crystal, space group, system, theory, result
BaSrO2, R-3m, at 300 K, ML-DFT (r2SCAN), isotopically pure lattice thermal conductivity 3.8 W/(m K)
K₄AgAuP₂, #12, at 300 K, ML-r²SCAN+rVV10, isotopically pure lattice thermal conductivity 1.36 W/(m K)
InSbSe₃, #11, at 300 K, ML-r²SCAN+rVV10, isotopically pure lattice thermal conductivity 1.78 W/(m K)
SiH2, P21/m, temperature: 300, ML-r²SCAN+rVV10, mean lattice thermal conductivity with one isotope of each element at 300 K by the Boltzmann equation in r2SCAN 5.7 W/(m K)
calcium gallate, #84, at 300 K, ML-DFT (r2SCAN), isotopically pure lattice thermal conductivity 5.5 W/(m K)
ZnHf₂Ti₃Ta₂O₁₆, #1, temperature: 300, ML-DFT (r2SCAN), mean lattice thermal conductivity with one isotope of each element at 300 K by the Boltzmann equation in r2SCAN 3.02 W/(m K)
AgVN₂, #122, at 300 K, ML-DFT (r2SCAN), isotopically pure lattice thermal conductivity 4.5 W/(m K)
FeSnInAlTe₄, #82, temperature: 300, ML-DFT (r2SCAN), mean lattice thermal conductivity with one isotope of each element at 300 K by the Boltzmann equation in r2SCAN 2.46 W/(m K)
thallium chloride, #225, temperature: 300, ML-r²SCAN+rVV10, mean lattice thermal conductivity with one isotope of each element at 300 K by the Boltzmann equation in r2SCAN 1.03 W/(m K)
SrGe₆N₈, #44, -, ML-DFT (r2SCAN), mean lattice thermal conductivity with one isotope of each element at 300 K by the Boltzmann equation in r2SCAN 5.8 W/(m K)
PaTaAl₂In₂Br₁₆, #15, at 300 K, ML-r²SCAN+U+rVV10, isotopically pure lattice thermal conductivity 0.242 W/(m K)
ScTiO₄, #12, temperature: 300, ML-DFT (r2SCAN), mean lattice thermal conductivity with one isotope of each element at 300 K by the Boltzmann equation in r2SCAN 9.4 W/(m K)
ordered LuZn₁.₅Cd₀.₅SbO₆, #146, at 300 K, ML-DFT (r2SCAN), isotopically pure lattice thermal conductivity 3.6 W/(m K)
Na₆Be₃SnB₆O₁₆, #2, -, ML-DFT (r2SCAN), mean lattice thermal conductivity with one isotope of each element at 300 K by the Boltzmann equation in r2SCAN 1.47 W/(m K)
Zr₂Rh₂SnTe, #122, temperature: 300, ML-r²SCAN+rVV10, mean lattice thermal conductivity with one isotope of each element at 300 K by the Boltzmann equation in r2SCAN 15.0 W/(m K)
Sr2Ca3P4H4Ir2O20, P-1, at 300 K, ML-DFT (r2SCAN), isotopically pure lattice thermal conductivity 2.15 W/(m K)